These calculated values have been blurred a little, so none is exact.

When Ba0.5Sr0.5TiO3/SrSnO3 on SrSnO3(001) is treated with approximate dielectric-dependent hybrid + SOC, the valence band offset E_v(Ba₀.₅Sr₀.₅TiO₃) − E_v(SrSnO₃) is about 0.96 eV.
Q: What is the approximate HSE06 + SOC valence band offset E_v(AlAs₀.₅Sb₀.₅) − E_v(In₀.₃₇₅Al₀.₆₂₅As) for the AlAsSb (Sb content 50%)–InAlAs (In content 37.5%) heterointerface on a (001) InP substrate? A: about 0.3 eV.
The short answer is that the approximate HSE06 + SOC valence band offset E_v(ZnO) − E_v(Mg₀.₃₁₂₅Zn₀.₆₈₇₅O) for the ZnO–MgZnO (Mg content 31.25%) heterointerface on a (0001) ZnO substrate (remark: this method failed a lab check: barrier for holes) is 0.33 eV.
The valence band offset E_v(Hg₀.₅₆₂₅Mg₀.₄₃₇₅S₀.₆₂₅Se₀.₃₇₅) − E_v(MgSe) for the Hg₀.₅₆₂₅Mg₀.₄₃₇₅S₀.₆₂₅Se₀.₃₇₅–MgSe heterointerface on a (001) InP substrate, according to approximate HSE06 + SOC, is about 0.6 eV.
